Crystal & Theory & Valence-band edge of TeO$_2$ above that of Cu$_2$SiS$_3$ [eV] \\
\hline
P41212 TeO2(110) on Cc Cu2SiS3(010) & ML-r2SCAN+rVV10 with HSE06 band edges & -1.73 \\